Calculated results with some random noise added

At the approximate HSE06 level, Al on Si's site next to Ti on Hf's site in hafnon, HfSiO4 shows a charge-conserving binding energy for Al_Si(-1) + Ti_Hf(-2) → Al_Si–Ti_Hf(-3) of -0.74 eV.

According to approximate HSE06, the nearest-neighbour pair of the Ta_Zr substitutional defect and an empty Zr lattice site in monoclinic ZrO2 (P21/c) (remark: the host may rearrange around Ta_Zr–v_Zr(+1); the host may rearrange around Ta_Zr–v_Zr(0)) has a thermodynamic +1/0 level above the valence band of 1.54 eV.

At the approximate HSE06 level, a Sc_Al substitution next to Si in place of one Al atom in wurtzite AlN shows a transition level above valence band (+1/0) of 4.93 eV.

According to approximate HSE06, Ag on Zn's site next to interstitial H in wurtzite ZnO has a E_C − ε(+1/0) of 1.6 eV.